Surrogate-model predictions for possibly hypothetical materials.

a-SbTeSe (atomic ratio Sb:Te:Se = 25:59:16) was studied in ML-r²SCAN+D3 (remark: a learned potential made the glass), where its predicted band gap (tail states excluded) equals 0.91 eV.
a-Ga–Y–Ta–O (20.1 at.% Ga, 10.4 at.% Y, 6.7 at.% Ta and 62.7 at.% O) was studied in ML-r2SCAN (remark: a learned potential made the glass), where its predicted E$_{gap}$ (incl. tail states) equals 3.81 eV.
Within ML-r²SCAN+D3, amorphous Si9Te91 (remark: a learned potential made the glass) is found to have a predicted band gap (tail states excluded) of 0.92 eV.
a-Si–Ti–Ta–O (27.6 at.% Si, 2.6 at.% Ti, 2.6 at.% Ta and 67.1 at.% O) was studied in ML-r2SCAN (remark: a learned potential made the glass), where its predicted E$_{gap}$ (incl. tail states) equals 4.04 eV.
a-La–Si–Al–O (18.3 at.% La, 13.1 at.% Si, 6 at.% Al and 62.6 at.% O) was studied in ML-r2SCAN (remark: a learned potential made the glass), where its predicted E$_{gap}$ (incl. tail states) equals 4.45 eV.
Within ML-HSE06, amorphous As84Y16 oxynitride with 35% N (remark: a learned potential made the glass) is found to have a predicted E$_{gap}$ (incl. tail states) of 3.38 eV.
Within ML-r2SCAN, a-Al–Sr–Ga–Sc–O (26.7 at.% Al, 8.8 at.% Sr, 3.8 at.% Ga, 2.5 at.% Sc and 58.2 at.% O) (remark: a learned potential made the glass) is found to have a predicted E$_{gap}$ (incl. tail states) of 3.94 eV.
amorphous Si38Sb13S44Te5 was studied in ML-HSE06 (remark: a learned potential made the glass), where its predicted band gap (tail states excluded) equals 2.30 eV.
Within ML-r2SCAN, a-Si–Sr–Al–O (22.8 at.% Si, 9.3 at.% Sr, 5.2 at.% Al and 62.7 at.% O) (remark: a learned potential made the glass) is found to have a predicted E$_{gap}$ (incl. tail states) of 4.39 eV.
a-AlSbSe (atomic ratio Al:Sb:Se = 23:18:59) was studied in ML-r²SCAN+D3 (remark: a learned potential made the glass), where its predicted band gap (tail states excluded) equals 1.93 eV.
Within ML-HSE06, amorphous As11Ge7Ga2Se80 (remark: a learned potential made the glass) is found to have a predicted band gap (tail states excluded) of 2.20 eV.
a-La–Si–O–N (22.1 at.% La, 18.1 at.% Si, 40.7 at.% O and 19.1 at.% N) was studied in ML-r2SCAN (remark: a learned potential made the glass), where its predicted E$_{gap}$ (incl. tail states) equals 3.10 eV.
Within ML-HSE06, a-Si–Al–Y–Ti–O–N (25.7 at.% Si, 5.4 at.% Al, 2.1 at.% Y, 2.5 at.% Ti, 57.2 at.% O and 7.1 at.% N) (remark: a learned potential made the glass) is found to have a predicted E$_{gap}$ (incl. tail states) of 3.93 eV.
a-Ge–Sr–O–N (24.6 at.% Ge, 17.1 at.% Sr, 41.9 at.% O and 16.3 at.% N) was studied in ML-HSE06 (remark: a learned potential made the glass), where its predicted E$_{gap}$ (incl. tail states) equals 3.56 eV.
amorphous Si56La36Ti8 oxide was studied in ML-HSE06 (remark: a learned potential made the glass), where its predicted E$_{gap}$ (incl. tail states) equals 5.06 eV.
a-GeSiAsSeS (atomic ratio Ge:Si:As:Se:S = 12:15:44:4:25) was studied in ML-r²SCAN+D3 (remark: a learned potential made the glass), where its predicted band gap (tail states excluded) equals 1.61 eV.
amorphous Ga57Sc22Ti21 oxide was studied in ML-HSE06 (remark: a learned potential made the glass), where its predicted E$_{gap}$ (incl. tail states) equals 4.44 eV.
Within ML-HSE06, a-SiSbTeSe (atomic ratio Si:Sb:Te:Se = 13:17:36:34) (remark: a learned potential made the glass) is found to have a predicted band gap (tail states excluded) of 1.75 eV.
Within ML-r2SCAN, a-La–Si–Sc–O (20.4 at.% La, 14.8 at.% Si, 1.9 at.% Sc and 63 at.% O) (remark: a learned potential made the glass) is found to have a predicted E$_{gap}$ (incl. tail states) of 4.45 eV.
a-Si–Sc–O–N (20 at.% Si, 17 at.% Sc, 58 at.% O and 5 at.% N) was studied in ML-HSE06 (remark: a learned potential made the glass), where its predicted E$_{gap}$ (incl. tail states) equals 4.83 eV.
Within ML-r2SCAN, a-Sc–Ta–Si–O (12.8 at.% Sc, 10.8 at.% Ta, 10.1 at.% Si and 66.3 at.% O) (remark: a learned potential made the glass) is found to have a predicted E$_{gap}$ (incl. tail states) of 3.95 eV.
Within ML-r²SCAN+D3, a-AsSe (atomic ratio As:Se = 62:38) (remark: a learned potential made the glass) is found to have a predicted band gap (tail states excluded) of 1.50 eV.
a-GeAsTe (atomic ratio Ge:As:Te = 16:30:54) was studied in ML-r²SCAN+D3 (remark: a learned potential made the glass), where its predicted band gap (tail states excluded) equals 1.02 eV.
amorphous As90Sr10 oxynitride with 20% N was studied in ML-HSE06 (remark: a learned potential made the glass), where its predicted E$_{gap}$ (incl. tail states) equals 3.47 eV.
a-GaSbS (atomic ratio Ga:Sb:S = 27:16:57) was studied in ML-r²SCAN+D3 (remark: a learned potential made the glass), where its predicted band gap (tail states excluded) equals 1.96 eV.
amorphous Si57Mg28Sc15 oxide was studied in ML-HSE06 (remark: a learned potential made the glass), where its predicted E$_{gap}$ (incl. tail states) equals 5.59 eV.
a-Y–Si–Ta–O (18.8 at.% Y, 10.3 at.% Si, 6.4 at.% Ta and 64.6 at.% O) was studied in ML-HSE06 (remark: a learned potential made the glass), where its predicted E$_{gap}$ (incl. tail states) equals 5.24 eV.
Within ML-HSE06, a-Si–Sr–Mg–O–N (27 at.% Si, 7.6 at.% Sr, 3.4 at.% Mg, 55.8 at.% O and 6.2 at.% N) (remark: a learned potential made the glass) is found to have a predicted E$_{gap}$ (incl. tail states) of 4.75 eV.
a-GaGeSbS (atomic ratio Ga:Ge:Sb:S = 18:29:13:40) was studied in ML-HSE06 (remark: a learned potential made the glass), where its predicted band gap (tail states excluded) equals 1.81 eV.
a-GeSiTeSe (atomic ratio Ge:Si:Te:Se = 3:46:42:9) was studied in ML-HSE06 (remark: a learned potential made the glass), where its predicted band gap (tail states excluded) equals 1.81 eV.
Within ML-HSE06, a-GaGeAsSb (atomic ratio Ga:Ge:As:Sb = 7:10:52:31) (remark: a learned potential made the glass) is found to have a predicted band gap (tail states excluded) of 1.48 eV.
GaGeSi metallic glass (atomic ratio Ga:Ge:Si = 68:25:7) was studied in ML-HSE06 (remark: a learned potential made the glass), where its predicted band gap (tail states excluded) equals 1.84 eV.